IrCuGa2 (Fm-3m) | ML-r²SCAN | bare plasma frequency ωpl 6.9 eV
CaY2Ag6 (P6/mmm) | ML-r²SCAN | bare plasma frequency ωpl 4.9 eV
YNb2SnPd12 (P4/mmm) | ML-r²SCAN | bare plasma frequency ωpl 2.6 eV
NbNi4Zn (F-43m) | ML-r²SCAN | bare plasma frequency ωpl 3.1 eV
YbMg2Bi2 (P-3m1) | ML-r²SCAN+rVV10 | bare plasma frequency ωpl 0.8 eV
CaLa2Al7Si4 (C2/m) | ML-r²SCAN | bare plasma frequency ωpl 3.9 eV
CaLa7Mg4In2Ge2 (P2/m) | an ML model of the bands' velocities (r²SCAN, with PBEsol's spin-orbit correction) | r2SCAN plasma frequency 1.7 eV
SrAlGe3 (Fmm2) | ML-r²SCAN | bare plasma frequency ωpl 5.2 eV
Zn3In2N4 (R3m) | ML-r²SCAN | bare plasma frequency ωpl 1.1 eV
Sc3PdAu2Zn3 (P-62m) | ML-r²SCAN | bare plasma frequency ωpl 4.0 eV
ScZrIrZn (F-43m) | ML-r²SCAN | bare plasma frequency ωpl 3.0 eV
Ba3TaO6 (P21/c) | ML-r²SCAN | bare plasma frequency ωpl 0.6 eV
Cr9Re3Pt16W4 (R-3m) | ML-r²SCAN | bare plasma frequency ωpl 2.5 eV
Ni6Cu5In (P2/m) | ML-r²SCAN | bare plasma frequency ωpl 4.8 eV
Hf2ZnN (Cmcm) | ML-r²SCAN | bare plasma frequency ωpl 3.5 eV
Mn2Rh3Ir2 (C2/m) | ML-r²SCAN | bare plasma frequency ωpl 3.1 eV
CoGaGe (P4/nmm) | ML-r²SCAN | bare plasma frequency ωpl 4.2 eV
Pt3Al (Pm-3m) | ML-r²SCAN | bare plasma frequency ωpl 4.8 eV
Zn3Cd3Pd10Pb3 (P1) | ML-r²SCAN | bare plasma frequency ωpl 4.3 eV
Mg3Zr4Ga20Cu (P4/mmm) | ML-r²SCAN | bare plasma frequency ωpl 4.8 eV
Pa3Ge (P-1) | ML-r²SCAN | bare plasma frequency ωpl 2.9 eV
SnHf4S8 (Pmm2) | ML-r²SCAN | bare plasma frequency ωpl 2.7 eV
MoTc4Si3 (C2/m) | ML-r²SCAN | bare plasma frequency ωpl 3.6 eV
La6Pd2P (P2_1/c) | ML-r²SCAN | bare plasma frequency ωpl 1.5 eV